- Gd₂Ge₂O₇ in P4₃2₁2: ML-r2SCAN meta-GGA electronic permittivity by r2SCAN 3.63
- Ca5Be2Ga4Ge3P10 in P-1: ML-r2SCAN meta-GGA electronic permittivity by r2SCAN 10.8
- AgSnF₅(010) surface in C2/c, from the bulk band edges: ML-HSE06 hybrid DFT ionization energy 8.43 eV
- NbRuIr in Pnma: ML-r²SCAN, quasi-harmonic to first order mean linear thermal expansion at 300 K by r2SCAN 7.0 10⁻⁶/K
- GeS in Pnma, F(S) center, growth conditions most conducive to defect formation: ML-r²SCAN+rVV10 with HSE06 band edges (remark: further charges may be stable) formation energy with Fermi level in mid gap 1.28 eV
- amorphous FeZrYSi alloy (atomic ratio Fe:Zr:Y:Si = 60:15:12:13): ML-r2SCAN meta-GGA (remark: a learned potential made the glass; the modulus is about 15% above a fully relaxed glass's) Young's modulus 103 GPa
- Y in P6₃/mmc, isolated Co solute atom: ML-r2SCAN meta-GGA heat of solution from its element 0.96 eV
- TaB₂ in contact with Si(111), with Be segregated at the interface: ML-r2SCAN meta-GGA interface energy 1.16 J/m²